Surrogate-model predictions

A Na substitutional on Ti paired with a Nb substitutional on Ti in anatase (TiO₂) was studied in ML-estimated HSE06, where its E_bind (isolated defects minus complex) for Na_Ti⁻¹ + Nb_Ti⁺¹ → (Na_Ti-Nb_Ti)⁰ equals 0.18 eV.

Se migration by the interstitial mechanism in ZnO [P63mc] (wurtzite, charge 0) was studied in surrogate r2SCAN, where its migration barrier equals 0.84 eV.

Within surrogate HSE06, P on a lattice site paired with an interstitial Na atom in diamond-cubic Ge [Fd3̄m] is found to have an E_bind (isolated defects minus complex) for P_Ge⁺¹ + Naᵢ⁺¹ → (P_Ge-Naᵢ)⁺² of -0.36 eV.

A F substitutional on O paired with an interstitial Cl atom in α-SnO [P4/nmm] was studied in ML-predicted HSE06, where its E_bind (isolated defects minus complex) for F_O⁺¹ + Clᵢ⁻¹ → (F_O-Clᵢ)⁰ equals 0.65 eV.

Within ML-HSE06, interstitial Fe diffusion in monoclinic HfO₂ (+3 charge state) is found to have a migration barrier of 3.37 eV.

An interstitial Co atom paired with the F self-interstitial in CaF₂ [Fm3̄m] was studied in ML-predicted HSE06 (remark: shallow levels aren't counted), where its (-1/-2) defect level above the top of the valence band equals 8.77 eV.

A Ga substitutional on Zr paired with a Se substitutional on O in monoclinic ZrO₂ [P2₁/c] was studied in estimated HSE06, where its E_bind (isolated defects minus complex) for Ga_Zr⁻¹ + Se_O⁺² → (Ga_Zr-Se_O)⁺¹ equals 1.79 eV.

Within ML-estimated r2SCAN, Br migration by the vacancy mechanism in Cu [Fm-3m] (fcc, on Cu's site, paired with a vacancy of Cu) is found to have a migration barrier of 0.76 eV.

Within surrogate HSE06, Zn on C's site next to interstitial C in 4H-SiC [P63mc] is found to have an E_bind (isolated defects minus complex) for Zn_C⁻² + Cᵢ⁰ → (Zn_C-Cᵢ)⁻² of 1.11 eV.

Within ML-HSE06, Al on a lattice site paired with an interstitial Co atom in diamond (C) (remark: shallow levels aren't counted) is found to have a (+1/0) defect level below the bottom of the conduction band of 4.89 eV.

Within surrogate HSE06, Be on Ga's site next to Mg on Ga's site in CuAu-I ordered InGaAs2 [P-4m2] (an ordered alloy) (remark: shallow levels aren't counted) is found to have a (0/-2) defect level above the top of the valence band of 0.13 eV.

An As substitutional on O paired with a Li substitutional on Al in rhombohedral AlLaO₃ [R3̄c] was studied in ML-estimated HSE06, where its E_bind (isolated defects minus complex) for As_O⁺¹ + Li_Al⁻² → (As_O-Li_Al)⁻¹ equals 1.04 eV.

C on B's site next to Ge on B's site in BN [F-43m] was studied in ML-HSE06, where its E_bind (isolated defects minus complex) for C_B⁻¹ + Ge_B⁺¹ → (C_B-Ge_B)⁰ equals 1.54 eV.

Interstitial B diffusion in bixbyite Y₂O₃ (+1 charge state) was studied in ML-predicted r2SCAN, where its migration barrier equals 1.55 eV.

Within estimated HSE06, interstitial Ge diffusion in zircon-type HfSiO₄ (-2 charge state) is found to have a migration barrier of 0.78 eV.

Within ML-r2SCAN, vacancy-mediated Ta diffusion on the Al sublattice in θ-Al₂O₃ (-1 charge state) is found to have a migration barrier of 2.8 eV.